Predictions of a model fitted to DFT for materials that may not exist:

Q: What does ML-r2SCAN give for a neutral Y vacancy in YLi4B4 (P42/nmc) (Y-rich)?
A: The change in net magnetisation is -0.01 μB.

Q: What does ML-r2SCAN give for the v_{Al}^× defect in SrCu4Al8 (I4/mmm) (μ_Al at the Al-rich limit)?
A: The change in net magnetisation is -0.01 μB.